# Predictions of a model fitted to DFT for known or invented materials

Zn2NiGa [Amm2]
functional: ML-r2SCAN
cell volume per atom: 13.6 Å3/atom